Rough figures, taken from calculations and perturbed at random

α-Al2O3, first-neighbour pair formed by the Ga-on-Al substitution and the Hf-on-Al substitution by approximate HSE06 (remark: some electrons of Ga_Al–Hf_Al(-3) may be the host's own; some electrons of Ga_Al(-2) may be the host's own) => binding energy of the pair in charge state -3 1.27 eV
4H-SiC, substitutional arsenic on the silicon sublattice next to a missing carbon atom by approximate HSE06 => location of ε(+3/+2) above the valence band edge 0.68 eV
SnO2, W substituting Sn and migrating via a Sn vacancy [-2], rutile by approximate r2SCAN => energy barrier for diffusion (excluding formation) (along [0 0 1]) 4 eV
β-Ga2O3, nearest-neighbor pair of interstitial Ga and a S_O substitution by approximate HSE06 (remark: at or just beyond a band edge in HSE06) => E_C − ε(+1/-1) -0.99 eV
monoclinic HfO2, Sr_Hf substitutional defect next to a single Nb atom replacing Hf by approximate HSE06 => -1/-2 thermodynamic level (from VBM) 4.25 eV
hexagonal La2O3, F_O-Y_La complex by approximate HSE06 => Fermi-level-dependent binding energy at mid-gap -0.41 eV
wurtzite AlN, O on N's site next to Sc on Al's site by approximate HSE06 => binding energy for E_F pinned at the conduction band's bottom 0.28 eV
monoclinic ZrO2, La_Zr-H_i pair by approximate HSE06 => Fermi-level-dependent binding energy at mid-gap 0.8 eV
LaAlO3, -1 state of the Au interstitial, rhombohedral by approximate r2SCAN => long-range migration barrier (within the (1 -1 2) plane) 1.02 eV
MgO (Fm-3m), Sc on the Mg sublattice in the first coordination shell of F on the O sublattice by approximate HSE06 => binding energy with the Fermi level at mid-gap -0.73 eV
CoSi2 (Fm-3m), Co-vacancy-assisted migration of Co-site vanadium, fluorite-type by approximate DFT-r2SCAN (remark: The search reached its limit of time before it had tried every likely hop, so a lower path is likelier than usual) => migration energy (Em) for three-dimensional transport 2.88 eV
wurtzite GaN, Ge on Ga's site next to a vacancy of Ga by approximate HSE06 => complex binding energy, Ge_Ga(+1) + v_Ga(0) → Ge_Ga–v_Ga(+1) 0.35 eV
Hf0.5Zr0.5O2 in hafnia's polar orthorhombic form, with Hf and Zr in alternate (001) planes, C substituting for O in the first coordination shell of a vacancy on the O sublattice by approximate HSE06 => ε(+3/+2) − E_V 2.21 eV
wurtzite ZnO (P63mc), Si substituting for Zn next to substitutional Ga on the Zn site by approximate HSE06 => association energy for Ga_Zn(+1) + Si_Zn(+2) → Ga_Zn–Si_Zn(+3) -1.41 eV
BN (F-43m), Mg_B-V_N complex by approximate HSE06 (remark: v_N can rearrange into a lower defect) => binding energy of the +2 complex 3.99 eV
SiGe, ordered as zinc blende (the real alloy is random), Al_int with charge +1 by approximate r2SCAN (remark: At the highest saddle the closed shell isn't the lowest electronic state; If the spin changes on the way, to 2 unpaired electrons, the barrier in r2SCAN could be as low as 1.22 eV) => migration barrier (in all three dimensions) 1.63 eV
germanium, vacant Ge site next to interstitial Li by approximate HSE06 (remark: the atom fills the vacancy) => 0/-1 thermodynamic level below the CBM 0.94 eV
ZrSiO4 (I41/amd), interstitial H directly beside P substituting for Si by approximate HSE06 => +2/0 level, VBM-referenced 4.22 eV
zircon-type HfSiO4, substitutional phosphorus on the silicon sublattice beside nitrogen on the oxygen site by approximate HSE06 => 0/-2 ionization level above the VBM 6.22 eV
cubic GaP, one N atom in place of a host P atom and the N-on-P substitution on neighbouring sites by approximate HSE06 => charge-neutral pair binding energy 0.08 eV
β-Si3N4, nearest-neighbor pair of Ge on the Si site and C substituting for Si by approximate HSE06 => +1/0 charge-state transition energy above the VBM 0.29 eV
bixbyite Y2O3, Al substituting for Y as a nearest neighbour of Ge at a site normally held by Y by approximate HSE06 (remark: some electrons of Al_Y–Ge_Y(-3) may be the host's own; some electrons of Al_Y–Ge_Y(-5) may be the host's own; Al_Y–Ge_Y(-5) may not be converged) => transition level above valence band (-3/-5) 5.37 eV
alpha-quartz SiO2, As_Si-F_i complex by approximate HSE06 (remark: the host may rearrange around As_Si–F_i(-2); F_i can rearrange into a lower defect) => complex binding energy for total charge -2 -0.39 eV
sinoite (Si2N2O), P on Si's site next to P on Si's site by approximate HSE06 => neutral complex dissociation energy 3.37 eV
anatase TiO2, O monovacancy as a nearest neighbour of the Mg-on-Ti substitution by approximate HSE06 => binding energy of the 0 complex 0.54 eV
alpha-quartz GeO2 (P3121), N on O's site next to Si on Ge's site by approximate HSE06 => CBM-referenced depth of ε(0/-1) 1.93 eV
bixbyite In2O3 (Ia-3), nearest-neighbour configuration of an interstitial F atom and an interstitial F atom by approximate HSE06 (remark: F_i–F_i(+1) can rearrange into a lower defect; F_i–F_i can rearrange into a lower defect; F_i(+1) can rearrange into a lower defect; F_i can rearrange into a lower defect) => binding energy (positive if they attract) (F_i(0) + F_i(+1) → F_i–F_i(+1)) 0.08 eV